ML estimates for known or invented materials (not calculations).

Compound & Space group & Case & Functional & Electron work function [eV] \\
\hline
trigonal Rh₂Au & P-3m1 & (01-11) surface plane & ML-r2SCAN & 5.2 \\